Estimated by a model fitted to DFT

With surrogate r2SCAN+rVV10, we obtain for I4₁/amd Mo₂N (001) on Pm-3m ZrRu (110) a work of separation (WoS) of 3.7 J/m^2.
Calculations on Pnnm OsP2(010) on P21/m ZrS3(001) with surrogate r2SCAN+rVV10 yield a work of separation (WoS) of 0.5 J/m^2.
With surrogate r2SCAN+rVV10, we obtain for P6₃/mmc BN (0001) on Pnma PbCl₂ (001) a work of separation (WoS) of 0.2 J/m^2.
With surrogate r2SCAN+rVV10, we obtain for Fm-3m Co₂MnSi (110) on P2₁/m Bi₂In₄S₉ (001) (remark: this method failed a lab check: work of separation) a work of separation (WoS) of 1.7 J/m^2.